ML-r²SCAN predicts that CaCr4(PO4)4 in P1 has a shear elastic modulus of 43.4 GPa.

ML-r²SCAN+rVV10 gives Ta2Ti3Al3Ge4C4 in P-3m1 a shear elastic modulus of 95 GPa.

ML-r²SCAN predicts that Ti5SiSb3 in Pnma has a shear elastic modulus of 63 GPa.

ML-r²SCAN+U+rVV10 predicts that Cu2Mn3O8 in Pmn21 has a shear elastic modulus of 76 GPa.

ML-r²SCAN gives Na2Sr(O2)2 in C2/c a shear elastic modulus of 30.0 GPa.

ML-r²SCAN gives MnRhPdIn in I-4m2 a shear elastic modulus of 65 GPa.

ML-r²SCAN predicts that Ca3Zn3Ir2Rh4O18 in Pm has a shear elastic modulus of 70 GPa.

ML-r²SCAN gives MgScCu4 in P3m1 a shear elastic modulus of 42.1 GPa.